Calculated results with some random noise added

{"compound": "GaP", "system": "phosphorus vacancy complexed with magnesium at the gallium position", "method": "approximate HSE06", "remark": "v_P can rearrange into a lower defect", "binding energy E_b for (Mg_Ga–V_P)^0 from Mg_Ga^- + V_P^+ (energy cost of separating the pair) [eV]": 0.91}
{"compound": "sapphire (Al2O3)", "system": "oxygen vacancy complexed with hafnium at the aluminum position", "method": "approximate HSE06", "binding energy E_b for (Hf_Al–V_O)^3+ from Hf_Al^+ + V_O^2+ (energy cost of separating the pair) [eV]": -1.12}
{"compound": "HfO2", "space_group": "No. 29", "system": "yttrium at the hafnium position complexed with yttrium at the hafnium position", "method": "approximate HSE06", "remark": "the host may rearrange around Y_Hf–Y_Hf(+1)", "(0/+) thermodynamic transition level above the valence band edge [eV]": 0.66}
{"compound": "HfZrO4", "space_group": "Pc", "system": "La on Hf's site next to Ta on Hf's site, an ordered alloy", "method": "approximate HSE06", "(-/0) thermodynamic transition level above the valence band edge [eV]": 4.72}
{"compound": "wurtzite BeO", "space_group": "No. 186", "system": "diffusion of the Cu_Be-V_Be complex, charge state -2, unpaired electrons: 1", "method": "approximate r2SCAN", "migration barrier in the (0 0 1) plane [eV]": 1.93}
{"compound": "Si", "system": "phosphorus at a substitutional site complexed with phosphorus at a substitutional site", "method": "approximate HSE06", "binding energy E_b for neutral pair from neutral constituents (energy cost of separating the pair) [eV]": 0.26}
{"compound": "zinc-blende GaAs", "space_group": "F-43m", "system": "Cu on Ga's site next to Te on As's site", "method": "approximate HSE06", "(-/0) thermodynamic transition level above the valence band edge [eV]": 0.58}
{"compound": "beta-Ga2O3", "space_group": "No. 12", "system": "interstitial hydrogen complexed with germanium at the gallium position", "method": "approximate HSE06", "binding energy E_b for Fermi level at the host's own trapped hole's level (energy cost of separating the pair) [eV]": -0.48}
{"compound": "monoclinic ZrO2", "system": "oxygen vacancy complexed with calcium at the zirconium position", "method": "approximate HSE06", "(-/0) thermodynamic transition level above the valence band edge [eV]": 4.6}
{"compound": "4H-SiC", "system": "silicon vacancy complexed with chlorine at the carbon position", "method": "approximate HSE06", "remark": "v_Si can rearrange into a lower defect", "binding energy E_b for (Cl_C–V_Si)^2+ from Cl_C^3+ + V_Si^- (energy cost of separating the pair) [eV]": 4.35}
{"compound": "quartz (SiO2)", "space_group": "No. 154", "system": "phosphorus at the silicon position complexed with germanium at the silicon position", "method": "approximate HSE06", "binding energy E_b for (Ge_Si–P_Si)^+ from Ge_Si^0 + P_Si^+ (energy cost of separating the pair) [eV]": 0.12}
{"compound": "C", "space_group": "Fd-3m", "system": "P on C's site next to interstitial H", "method": "approximate HSE06", "remark": "P_C–H_i(+2) is lower with its parts further apart", "binding energy E_b for (P_C–H_i)^2+ from P_C^+ + H_i^+ (energy cost of separating the pair) [eV]": -1.67}